Estimates, from a fitted model

# ML-estimated Debye temperature Θ_D [K]; ML-estimated bulk modulus [GPa]; ML-estimated thermal conductivity [W/(m K)]; ML-estimated volume per atom [Å³ per atom]
FeGdSn₅: 234, 69, 8.9, 23.1
LiFe₀.₉₈Mn₀.₀₂O₂: 593, 151, 6.7, 9.02
YP₂In₄: 234, 57, 9.3, 24.1
MnGe₂(BO₄)₂: 592, 138, 5.5, 10.51
AgRu₀.₉₄V₀.₀₆P₂O₈: 373, 67, 2.72, 12.46
Rb0.8Cs3.2SnSb6: 127, 14.8, 0.484, 43.5
osmium tetrabromide: 121, 13.0, 1.41, 29.1
Li₆Eu₅Si₉ (space group Cmcm, No. 63): 322, 48.5, 2.42, 20.3
LiPtGe: 229, 112, 23.4, 15.13
Er₂Zr₂O₇: 515, 171, 1.89, 12.96
CaMnSiO5F: 570, 113, 3.32, 11.33
ZnNi₁.₇₅Sb₀.₅Sn₀.₅: 280, 118, 33.6, 14.93
TaSe1.45Te0.55: 174, 47.6, 5.3, 23.1
LaNi₂Si₀.₂Al₄.₈: 481, 102, 32.3, 16.99
CaZnO2 (space group Cm): 475, 113, 4.86, 12.49
TaSe₁.₅₈Te₀.₄₂: 177, 48.3, 5.1, 22.8
BeCo3Se: 392, 154, 11.1, 11.65
K₂Cr₃Sb₃: 180, 31.1, 3.56, 26.3
RhP: 415, 192, 15.4, 13.83
HfAlNi₄: 383, 190, 11.7, 12.75
TaSiS₂: 335, 99, 16.5, 17.36
Nb₂In₀.₆Sn₀.₄C: 404, 169, 17.4, 15.59
In₃Rh₂: 275, 130, 33.7, 18.54
BaSi₂In₂: 262, 51, 3.54, 26.4